Q: What does an ML model of a dielectric-dependent hybrid + spin-orbit coupling give for a SrSnO₃/LaSc₀.₅Al₀.₅O₃ heterostructure (substrate: PbHf₀.₇₅Ti₀.₂₅O₃(001)) (remark: this method failed a lab check)?
A: The hole barrier from the first layer into the second is -0.64 eV.

Task: estimate the ML-r2SCAN+rVV10 with HSE06 band edges result for hexagonal WN(101̄2) deposited on tetragonal AlInAs₂(112) [zincblende (110)] (remark: this method failed a lab check).
Answer: electron barrier 0.56 eV

Task: estimate the ML-r2SCAN+rVV10 result for Ti₆BiPb₁₇O₃₆ (space group P1, No. 1).
Answer: mean electron effective mass 4.4 m_e

Task: estimate the ML-r2SCAN meta-GGA result for Rh₇Pd₃CuZr₁₀Hf (space group P3̄m1, No. 164).
Answer: plasma frequency 3.75 eV

Q: What does ML-r2SCAN meta-GGA give for PtZr₂C (space group P6₃/mmc, No. 194)?
A: The bulk modulus is 175 GPa.

Q: What does ML-r2SCAN+rVV10 with HSE06 band edges give for cubic Au(111) deposited on cubic GaN(110) (remark: this method failed a lab check)?
A: The electron barrier is 1.16 eV.

Q: What does ML-r2SCAN+D4 give for HfPoS (space group P3m1, No. 156)?
A: The bulk modulus is 30.6 GPa.

Task: estimate the ML model of a learned potential result for a-Se-Te-Si (44 at.% Te and 10 at.% Si, balance Se).
Answer: density 4.62 g/cm³

Q: What does ML-r2SCAN+rVV10 give for a-HfInAlLaON (16.4 at.% Hf, 11.9 at.% In, 10.3 at.% Al, 2.5 at.% La, 37.1 at.% O and 21.8 at.% N) (remark: a learned potential made the glass)?
A: The Young's modulus is 131 GPa.

Q: What does ML-r2SCAN with HSE06 band edges give for Mg_Ge in Ge₇Si₂₅ (space group P1, No. 1) (under the most favorable growth conditions for the defect) (remark: further charges may be stable)?
A: The formation energy with Fermi level in mid gap is 2.18 eV.

Task: estimate the ML-r2SCAN+rVV10 with HSE06 band edges result for tetragonal MoSi₂(101) deposited on cubic HgF₂(100) (remark: this method failed a lab check).
Answer: electron barrier 0.00 eV

Q: What does ML-r2SCAN+rVV10 give for Pnma Sb2S3(100) on F-43m AlAs(110) (remark: this method failed a lab check)?
A: The work of separation is 0.44 J/m².

Task: estimate the ML-r2SCAN meta-GGA result for Zr3Ti on amorphous Al2O3 with 2 O/nm² between them (remark: a learned potential made the glass).
Answer: unrelaxed work of separation 3.41 J/m²

Task: estimate the ML-r2SCAN+rVV10 result for Ag₄TlNb₄Te₂S₁₀ (space group Ibam, No. 72).
Answer: plasma frequency 1.37 eV

Task: estimate the ML-r2SCAN+U result for a (001) slab of MoBa₂O₄ (space group Pbca, No. 61).
Answer: ionization energy 1.70 eV

Q: What does ML-r2SCAN+rVV10 with HSE06 band edges give for the interface between Pt(111) and diamond-structured C(001)?
A: The electron barrier is 4.47 eV.

Q: What does ML-r2SCAN meta-GGA give for titanium dissolved at low concentration in germanium (Ge) (space group P6₃/mmc, No. 194)?
A: The heat of solution from its element is 0.55 eV.

Q: What does ML-r2SCAN meta-GGA give for Pt3Si on Ge(110)?
A: The interface energy is 0.04 J/m².

Task: estimate the ML-r2SCAN meta-GGA result for Al₇InAs₈ (space group F4̄3m, No. 216).
Answer: static dielectric constant 10.7

Task: estimate the ML-r2SCAN+rVV10 result for ZnNa₂Ge₂Se₆ (space group I4/mcm, No. 140).
Answer: mean electron effective mass 0.50 m_e

Task: estimate the ML-r2SCAN meta-GGA result for potassium erbium double sulfate (KEr(SO₄)₂) (space group P2₁/c, No. 14) (remark: without LO-TO splitting).
Answer: highest zone-center phonon frequency 1280 cm-1

Q: What does an ML model of a dielectric-dependent hybrid + spin-orbit coupling give for β-Al0.75Ga1.25O3/β-Al1.5In0.5O3 on β-In0.25Ga1.75O3(010) (remark: this method failed a lab check)?
A: The electron barrier from the first layer into the second is 0.11 eV.

Q: What does ML-r2SCAN meta-GGA give for La₂SrF₈ (space group C2/m, No. 12) (temperature: 300 K)?
A: The isotopically pure lattice thermal conductivity is 2.11 W/(m K).

Q: What does ML-HSE06 hybrid DFT give for Zn on Ca's site in CaAl2S4 (space group Cccm) (remark: further charges may be stable)?
A: The transition level above valence band (0/-1) is 3.73 eV.